Task: estimate the ML-DFT-r2SCAN result for Li4GaRuO6 (C2).
Answer: predicted E_g 1.47 eV

Q: What does ML-DFT-r2SCAN give for CsSiF5 (Pnnm)?
A: The predicted E_g is 7.71 eV.

Task: estimate the ML-DFT-r2SCAN result for SrCaCu2Sn2Au2 (Fm-3m).
Answer: predicted E_g 0.00 eV

Task: estimate the ML-DFT-r2SCAN result for CaCdAmNbO6 (Pc).
Answer: predicted E_g 0.65 eV